Estimated by a model fitted to DFT

film of hexagonal Ru(10-11) on orthorhombic HfSi(210) by ML-r2SCAN+rVV10 -> work of separation 5.09 J/m²
film of orthorhombic Si2N2O(110) on orthorhombic YScO3(110) by ML-r2SCAN+rVV10 -> work of separation 2.43 J/m²
film of orthorhombic Gd3NbO7(010) on orthorhombic NaMgF3(101) by ML-r2SCAN+rVV10 -> work of separation 1.16 J/m²
film of cubic InAs(100) on tetragonal Ba2CaWO6(001) by ML-r2SCAN+rVV10 -> work of separation 1.26 J/m²
film of cubic Cu(100) on tetragonal Rb2HgO2(001) by ML-r2SCAN+rVV10 (remark: this method failed a lab check: work of separation) -> work of separation 0.34 J/m²
film of hexagonal MgB2(10-10) on orthorhombic W2C(101) by ML-r2SCAN+rVV10 -> work of separation 5.8 J/m²
film of cubic Cu(111) on tetragonal CuGaSe2(101) by ML-r2SCAN+rVV10 (remark: this method failed a lab check: work of separation) -> work of separation 1.41 J/m²
film of cubic TbAs(100) on cubic RuSi(100) by ML-r2SCAN+rVV10 (remark: this method failed a lab check: work of separation) -> work of separation 2.07 J/m²